ML-r2SCAN+rVV10 with HSE06 band edges gives a Pt(100)/Ge2As2Te5(0001) stack (remark: this method failed a lab check) an electron barrier of 0.20 eV.